Machine-learning estimates, not calculations

We ran ML-predicted r2SCAN+rVV10 on the P3̄m1 Ge₂Sb₂Te₅(0001)/P3̄m1 SnS₂(0001) interface and found that its work of separation is 0.25 J/m².

When Fm-3m Cu(100) on Pm-3m PrB6(111) is calculated with ML-predicted r2SCAN+rVV10, the work of separation is 2.29 J/m².